{"compound": "monolayer SnSe2 on TiN(110)", "method": "ML-r2SCAN+rVV10", "unrelaxed W_sep [J m-2]": 3.55}
{"compound": "single-layer PtTe2 contacted by Sc(0001)", "method": "ML-r2SCAN+rVV10", "unrelaxed W_sep [J m-2]": 2.25}
{"compound": "monolayer Sb2Te3 on Ti(0001)", "method": "ML-r2SCAN+rVV10", "unrelaxed W_sep [J m-2]": 4.03}
{"compound": "monolayer ZrSe3 on Pd(100)", "method": "ML-r2SCAN+rVV10", "unrelaxed W_sep [J m-2]": 2.00}
{"compound": "single-layer MoSi2N4 contacted by Co(0001)", "method": "ML-r2SCAN+rVV10", "unrelaxed W_sep [J m-2]": 0.46}
{"compound": "single-layer GeS contacted by Rh(111)", "method": "ML-r2SCAN+rVV10", "unrelaxed W_sep [J m-2]": 2.50}
{"compound": "single-layer ZrS2 contacted by WSi2(110)", "method": "ML-r2SCAN+rVV10", "unrelaxed W_sep [J m-2]": 1.03}
{"compound": "single-layer ZrS3 contacted by Ag(100)", "method": "ML-r2SCAN+rVV10", "unrelaxed W_sep [J m-2]": 0.77}
{"compound": "single-layer Sb2Te3 contacted by VTe2", "method": "ML-r2SCAN+rVV10", "unrelaxed W_sep [J m-2]": 0.27}
{"compound": "single-layer SnSe contacted by Al(111)", "method": "ML-r2SCAN+rVV10", "unrelaxed W_sep [J m-2]": 0.61}
{"compound": "single-layer Bi2Se3 contacted by 1T-TaS2", "method": "ML-r2SCAN+rVV10", "unrelaxed W_sep [J m-2]": 0.27}
{"compound": "single-layer ZrNCl contacted by TiC(100)", "method": "ML-r2SCAN+rVV10", "unrelaxed W_sep [J m-2]": 0.37}